Estimates for ideal, clean interfaces

Q: What does ML-r2SCAN+rVV10 give for Zr$_2$Si(001) on CrB(010)?
A: The ideal work of separation (W$_{sep}$) is 5.53 J/m².

Q: What does ML-r2SCAN+rVV10 give for Pm-3m HoTl(111) on P63/mmc Ta3AlC2(0001)?
A: The ideal work of separation (W$_{sep}$) is 3.27 J/m².

Task: estimate the ML-r2SCAN+rVV10 result for NiSb(10$\bar{1}$1) on ScSe(100).
Answer: ideal work of separation (W$_{sep}$) 1.76 J/m²

Q: What does ML-r2SCAN+rVV10 give for IrGe$_4$(0001) on Ta(100)?
A: The ideal work of separation (W$_{sep}$) is 4.25 J/m².

Q: What does ML-r2SCAN+rVV10 give for P63/mmc Ti(10-11) on R-3m RbLaO2(10-14) (remark: this method failed a lab check: work of separation)?
A: The ideal work of separation (W$_{sep}$) is 1.52 J/m².

Task: estimate the ML-r2SCAN+rVV10 result for the Sc(0001)/ZrO$_2$(210) (polar orthorhombic hafnia structure) interface (remark: this method failed a lab check: a work of adhesion's change between two substrates).
Answer: separation work 2.19 J/m²

Q: What does ML-r2SCAN+rVV10 give for P41212 Ti5Si4(001) on I-4 BAsO4(100) (remark: this method failed a lab check: work of separation)?
A: The ideal work of separation (W$_{sep}$) is 2.9 J/m².

Task: estimate the ML-r2SCAN+rVV10 result for Fd-3m LuIr2(110) on Pm-3m BaSnO3(110) (remark: this method failed a lab check: work of separation).
Answer: ideal work of separation (W$_{sep}$) 2.95 J/m²

Task: estimate the ML-r2SCAN+rVV10 result for MgBr$_2$(0001) on Cs$_2$TeBr$_6$(111).
Answer: ideal work of separation (W$_{sep}$) 0.18 J/m²

Task: estimate the ML-r2SCAN+rVV10 result for Pnnm OsAs2(101) on Fm-3m CaSe(100).
Answer: ideal work of separation (W$_{sep}$) 0.73 J/m²

Task: estimate the ML-r2SCAN+rVV10 result for Ce(001) on ZrO2(101) (tetragonal zirconia structure) (remark: this method failed a lab check: a work of adhesion's change between two substrates).
Answer: separation work 1.86 J/m²

Q: What does ML-r2SCAN+rVV10 give for Y$_2$BiO$_2$(103) on TaNi$_2$(001)?
A: The ideal work of separation (W$_{sep}$) is 2.36 J/m².

Task: estimate the ML-r2SCAN+rVV10 result for SnO$_2$(110) on Ca$_3$SnO(110).
Answer: ideal work of separation (W$_{sep}$) 2.04 J/m²

Task: estimate the ML-r2SCAN+rVV10 result for P42/mnm TiO2(101) on Pnma NdGaO3(110).
Answer: ideal work of separation (W$_{sep}$) 1.89 J/m²

Task: estimate the ML-r2SCAN+rVV10 result for Pt$_3$Si(10$\bar{1}$) on TaB(010).
Answer: ideal work of separation (W$_{sep}$) 5.14 J/m²

Q: What does ML-r2SCAN+rVV10 give for Mo$_3$Ga(110) on WSe$_2$(0001) (remark: this method failed a lab check: work of separation)?
A: The ideal work of separation (W$_{sep}$) is 1.25 J/m².